Predictions of a model fitted to DFT for materials that may not exist (not first-principles results).

SrScAlTiO6 (space group Pc, no. 7); ML-DFT (r2SCAN); hole effective mass: 3.6 m0
Rb2KVCl6 (space group Fm-3m, no. 225); ML-r2SCAN+U+rVV10; hole effective mass: 9.4 m0
SrBi2O(PO4)2 (space group Pnma, no. 62); ML-DFT (r2SCAN); hole effective mass: 2.84 m0
TlPbSnBr5 (space group C2/c, no. 15); ML-r2SCAN+rVV10; hole effective mass: 0.82 m0
DyBi2O4I (space group P21); ML-DFT (r2SCAN); hole effective mass: 1.01 m0
BeHgSi2Sb4 (space group I-4); ML-DFT (r2SCAN); hole effective mass: 0.232 m0
Li2FeIn(Ta2O7)2 (space group P1, no. 1); ML-r2SCAN+U; hole effective mass: 5.2 m0
Rb3NbSe2S2 (space group Fmm2, no. 42); ML-r2SCAN+rVV10; hole effective mass: 1.57 m0